These calculated values have been blurred a little, so none is exact.

Modelling the complex formed by a fluorine dopant on a carbon site and a vacant silicon site in 4H-silicon carbide (P6₃mc, #186) (remark: v_Si can rearrange into a lower defect) with approximate r2SCAN meta-GGA, one finds that the binding energy ((F(C)–Vac(Si))•• formed from F(C)•• + Vac(Si)×, energy cost of separating the pair) is about 3.59 eV.
The approximate r2SCAN+rVV10 with HSE06 band edges value of the valence-band edge of AlAs above that of Ge for F-43m AlAs(110) on Fd-3m Ge(110) is -1.26 eV.
Estimated grain boundary segregation free energy for Y-doped Ir at 450 K (approximate r2SCAN meta-GGA): -1.64 eV.
Approximate HSE06 hybrid DFT predicts the binding energy (neutral pair from neutral constituents, energy cost of separating the pair) for the complex formed by a silicon dopant on a boron site and a vacant boron site in c-boron nitride to be about 4.96 eV.
Applied to the complex formed by a silicon dopant on an indium site and a vacant indium site in bixbyite indium oxide (remark: the host may rearrange around Si_In–v_In(+1)), approximate HSE06 hybrid DFT gives the transition level (+1/−2) above Ev as 2.1 eV.
